Estimates from a network trained on simulations (not first-principles results):

FePt7Zn4 [C2/m] by ML-DFT (r2SCAN) → lowest Drude plasma frequency 3.44 eV
hexagonal RhIr2Te6 [P63mc] by ML-DFT (r2SCAN) → ferromagnetic stabilization energy relative to the lowest competing magnetic order 0 meV per magnetic atom